Machine-learning estimates, not calculations

| Crystal | System | Method | Remark | Ε(-4/-5) − E_V [eV] |
|---|---|---|---|---|
| monoclinic HfO2 | phosphorus at a hafnium site paired with a vacancy on the oxygen site | ML-predicted HSE06 | shallow levels aren't counted | 5.53 |